Crystal & Symmetry & Theory & Formation energy [eV/atom] \\
\hline
Cs$_3$KAg$_2$As$_2$ & Pm & ML-r²SCAN+rVV10 & -0.5 \\